According to ML-RPBE, SmInGe(10-12) surface (space group P63mc) has an adsorption energy of H by RPBE of -0.30 eV.
According to ML-RPBE, LiSr3Tl(110) surface (space group Cmcm) has an adsorption energy of C by RPBE of 2.97 eV.
According to an ML model of the study of adsorption in HSE06+D4 (starting from r2SCAN's structures), Sc6Ir5(011) surface (space group Immm) has an adsorption energy of O by HSE06+D4 of -2.31 eV.
At the ML-r2SCAN level, Pd3SnSe4(110) surface (space group I-42m) shows an adsorption energy of NH3 by r2SCAN of -0.94 eV.
At the ML-RPBE level, the (001) surface of Sr2OsO5 (space group Pnma) shows an adsorption energy of H by RPBE of -0.70 eV.
At the ML model of the study of adsorption in HSE06 (starting from r2SCAN's structures) level, the (211) surface of Pt2CoB2 (space group Immm) shows an adsorption energy of CO by HSE06 of -1.50 eV.
At the ML-r2SCAN level, Cu18PGa11Al6(0001) surface (space group P-62m) shows an adsorption energy of Cl by r2SCAN of -1.26 eV.
According to ML-RPBE, CsY2Zr6Al14Te2(0001) surface (space group R-3m) has an adsorption energy of O by RPBE of 0.03 eV.
At the ML-RPBE level, Ba2Ti6O13(100) surface (space group C2/m) shows an adsorption energy of H by RPBE of -0.28 eV.
At the ML-RPBE level, CaSn2Bi2(01-18) surface (space group R-3m) shows an adsorption energy of Cl by RPBE of -1.19 eV.
According to ML-r2SCAN, Ga2GeS(110) surface (space group I-42d) has an adsorption energy of H2O by r2SCAN of -0.69 eV.
At the ML-RPBE level, AcCe5Sc2VN9(118) surface (space group P4/mmm) shows an adsorption energy of O by RPBE of -1.81 eV.
According to ML-BEEF-vdW, on RPBE's structures, NaPd3Hg5(011) surface (space group Aem2) has an adsorption energy of H by BEEF-vdW of 0.04 eV.
According to ML-RPBE, Tb5As4S(010) surface (space group Immm) has an adsorption energy of N by RPBE of 0.94 eV.
According to ML-RPBE, the (100) surface of Zr2CuAl2 (space group C2/m) has an adsorption energy of H by RPBE of -0.56 eV.
According to ML-RPBE, MgTi5Fe5Ni24(013) surface (space group P-1) has an adsorption energy of H by RPBE of -0.63 eV.
According to ML-RPBE, N2Si(10-10) surface (space group P63/mmc) has an adsorption energy of S by RPBE of -0.55 eV.
At the ML model of the study of adsorption in HSE06+D4 (starting from r2SCAN+rVV10's structures) level, the (001) surface of Y2Al3 (space group C2/m) shows an adsorption energy of S by HSE06+D4 of -2.73 eV.
At the ML model of the study of adsorption in HSE06 (starting from r2SCAN's structures) level, MoRhPd4(011) surface (space group P2/m) shows an adsorption energy of OH by HSE06 of -0.33 eV.
According to ML-BEEF-vdW, on RPBE's structures, chalcopyrite MgSiSb2(100) surface has an adsorption energy of O by BEEF-vdW of -1.29 eV.
According to ML-RPBE, Cu(0001) surface (space group P63/mmc) has an adsorption energy of Cl by RPBE of -0.79 eV.
According to an ML model of the study of adsorption in HSE06+D4 (starting from r2SCAN's structures), Nb6PtIn(211) surface (space group Pm-3) has an adsorption energy of F by HSE06+D4 of -2.46 eV.
According to ML-RPBE, SrPt5As(001) surface (space group P4/mmm) has an adsorption energy of H by RPBE of -0.55 eV.
According to ML-RPBE, Al6ScSi(113) surface (space group P4/mmm) has an adsorption energy of O by RPBE of -1.68 eV.